# Predictions of a model fitted to DFT for known or invented materials

ML-r²SCAN+U predicts that MnInCrO4 (Imma, no. 74) has an effective mass of electrons of 0.39 m₀.
ML-r²SCAN+rVV10 gives Po2Se (P6_3mc, no. 186) an effective mass of electrons of 0.097 m₀.
ML-r²SCAN+rVV10 gives SbO(PO4) (C2/c, no. 15) an effective mass of electrons of 0.56 m₀.
ML-r²SCAN gives OsBeSi (I4mm, no. 107) an effective mass of electrons of 0.53 m₀.
ML-r²SCAN+U predicts that K5UCoF14 (P3, no. 143) has an effective mass of electrons of 48 m₀.
ML-r²SCAN+U predicts that LuCoO3 (P6_3cm, no. 185) has an effective mass of electrons of 2.40 m₀.
ML-r²SCAN+U predicts that CaMo(AsO4)2 (Cmmm, no. 65) has an effective mass of electrons of 2.08 m₀.
ML-r²SCAN+rVV10 predicts that ordered K0.25Rb0.75Ca2Cl5 (C2/m, no. 12) has an effective mass of electrons of 0.60 m₀.
ML-r²SCAN+rVV10 gives W2ZrO8 (P-3m1, no. 164) an effective mass of electrons of 0.93 m₀.
ML-HSE06 with spin-orbit coupling where it matters, over all directions gives AgSiSO3F3 (R-3, no. 148) (carriers: electrons) an effective mass of electrons of 0.82 m₀.
ML-r²SCAN gives Na2OsO2F4 (I4/mmm) an effective mass of electrons of 8.0 m₀.
ML-r²SCAN+U predicts that Ca3Ga2O7 (Cmc21) has an effective mass of electrons of 1.31 m₀.
ML-r²SCAN predicts that RhGeAsO6 (P-31c) has an effective mass of electrons of 0.96 m₀.
ML-r²SCAN+U predicts that MoOCl3 (P2_1/c, no. 14) has an effective mass of electrons of 22.6 m₀.
ML-r²SCAN+U gives CdSc2FeO6 (I-42m, no. 121) an effective mass of electrons of 1.97 m₀.
ML-r²SCAN+rVV10 predicts that AgCuZnSiS4 (I-4) has an effective mass of electrons of 0.242 m₀.
ML-r²SCAN predicts that Ge2Pd2Se6 (P2_1/c, no. 14) has an effective mass of electrons of 0.64 m₀.
ML-r²SCAN gives CuScSnSe3 (C2/m, no. 12) an effective mass of electrons of 0.50 m₀.
ML-r²SCAN gives Na3Al4H3Se3O18 (C2, no. 5) an effective mass of electrons of 0.57 m₀.
ML-r²SCAN+rVV10 gives CaPb3Se4 (P-1, no. 2) an effective mass of electrons of 0.236 m₀.
ML-r²SCAN+rVV10 predicts that K2Si7As6 (Cm, no. 8) has an effective mass of electrons of 0.46 m₀.
ML-r²SCAN+U gives Mn7V5O16 (P-1) an effective mass of electrons of 10.6 m₀.
ML-r²SCAN gives Sr2Zn2O2TeS (P3m1) an effective mass of electrons of 0.258 m₀.
ML-r²SCAN gives Li4Sn3S8 (C2/c, no. 15) an effective mass of electrons of 0.72 m₀.
ML-r²SCAN+rVV10 predicts that Cs6H2BrF3 (C2/m, no. 12) has an effective mass of electrons of 0.78 m₀.
ML-r²SCAN+rVV10 predicts that KAlGeSe4 (P21) has an effective mass of electrons of 0.91 m₀.
ML-r²SCAN+U gives Sr4FeNbO8 (Cmmm, no. 65) an effective mass of electrons of 2.26 m₀.
ML-r²SCAN+rVV10 gives Mg2[B(SH)3](C2S4) (Pnma, no. 62) an effective mass of electrons of 1.83 m₀.
ML-r²SCAN predicts that Ba5SrV4PtO17 (P-3m1, no. 164) has an effective mass of electrons of 5.7 m₀.
ML-r²SCAN gives NaBaAlH6 (F-43m, no. 216) an effective mass of electrons of 0.44 m₀.
ML-r²SCAN predicts that Li8Hf3Zn4GeO16 (R-3, no. 148) has an effective mass of electrons of 0.52 m₀.
ML-r²SCAN+U predicts that LiNiScF6 (P-31c, no. 163) has an effective mass of electrons of 41 m₀.